Surrogate-model predictions

- rhombohedral LaAlO3, P at a site normally held by La immediately neighbouring Mo substituting for Al: surrogate HSE06 (remark: shallow levels aren't counted) location of ε(-1/-2) above the valence band edge 4.26 eV